# Learned estimates of DFT results for materials that may not exist (not simulated directly)

With ML-r²SCAN, we obtain for W4SbSeC2 (P-6m2) a G of 72 GPa.
With ML-r²SCAN+U, we obtain for Zn2Fe8Co2Au3O18 (P1) a G of 37.8 GPa.